Mn2Ni9Pd (P4/mmm)
functional: ML-r2SCAN
figure of merit ρ0λ: 9.5 ×10⁻¹⁶ Ω m²

Rb2Mo3O9(TeO3) (P63)
functional: ML-r2SCAN
infrared intensity sum: 17631 km/mol

HfZrSe8 (P1)
functional: ML-r2SCAN+rVV10
cohesive energy: 4.38 eV per atom

BAl4N5 (I-4m2)
functional: ML-r2SCAN
predicted smallest direct gap: 3.84 eV

cubic CdTe(110) grown on orthorhombic TaNi3(010)
functional: ML-r2SCAN+rVV10
shortest interatomic distance across the interface: 2.49 Å

NiV2Cl6 (R-3)
functional: ML-r2SCAN+U+rVV10 shifted to the HSE06 gap
long-wavelength birefringence: 0.081

SrB2S4 (11-1) surface (P21/c)
functional: ML-r2SCAN
predicted band gap at the surface: 2.85 eV

UMo6O8 (R-3)
functional: ML-r2SCAN
ρ × λ (worst axis): 100 ×10⁻¹⁶ Ω m²

Ag2HgGeS4 (Pmn21), Ag vacancy
functional: ML-r2SCAN with HSE06 band edges
remark: further charges may be stable
(+/0) CTL below the CBM: 1.28 eV

Cs3MgF5 (Cm)
functional: ML-r2SCAN
elastic tensor component C44: 11.2 GPa

Zr4AuCu (I422)
functional: ML-r2SCAN
R(633 nm): 62.2 %

LuBaMoFe3 (P63mc)
functional: ML-r2SCAN
absolute DOS spin polarization at EF: 0.2 %

cubic AlSb(111)B grown on cubic GaN(110)
functional: ML-r2SCAN+rVV10
interface dipole: 0.24 eV

Ba6AsP3 (R3)
functional: ML-r2SCAN+rVV10 and r2SCAN
elastic tensor component C33: 37 GPa

Tl3POS3 (P63)
functional: ML-r2SCAN+rVV10 shifted to the HSE06 gap
optical birefringence at 589 nm: 0.123

SrAgBiSe3 (P21/m)
functional: ML-r2SCAN+rVV10 and r2SCAN
polaron effective mass m*p (electron): 0.44 m0